Estimated by a model fitted to DFT

Calculations on P-3m1 Ce2N2Se(01-11) on Fm-3m LiH(100) with estimated r2SCAN+rVV10 yield a work of separation of 0.57 J/m^2. With estimated r2SCAN+rVV10, we obtain for the Sb(0001)/polar orthorhombic hafnia-structured HfO<sub>2</sub>(100) interface (remark: this method failed a lab check: a work of adhesion's change between two substrates) a work of separation of 0.36 J/m^2. Calculations on Cu<sub>2</sub>HgGeS<sub>4</sub>(110) (I-42m) deposited on CuGaS<sub>2</sub>(110) (I-42d) with estimated r2SCAN+rVV10 yield a work of separation of 0.98 J/m^2. With estimated r2SCAN+rVV10, we obtain for Pm-3m ThTe(110) on Fd-3m ZrW2(110) a work of separation of 3.06 J/m^2. Calculations on Lu<sub>2</sub>WO<sub>6</sub>(100) (P2/c) deposited on Ga<sub>2</sub>O<sub>3</sub>(01-12) (R-3c) with estimated r2SCAN+rVV10 yield a work of separation of 1.55 J/m^2. With estimated r2SCAN+rVV10, we obtain for Li(111) (Im-3m) deposited on TaSi<sub>2</sub>(0001) (P6<sub>4</sub>22) a work of separation of 2.17 J/m^2. With estimated r2SCAN+rVV10, we obtain for the Sr(001)/NbSi<sub>2</sub>(0001) interface (remark: this method has passed no lab check, and failed one on pairs that react) a work of separation of 1.76 J/m^2. Calculations on P6222 TaGe2(0001) on P-3m1 CaI2(0001) with estimated r2SCAN+rVV10 (remark: this method failed a lab check: work of separation) yield a work of separation of 0.31 J/m^2.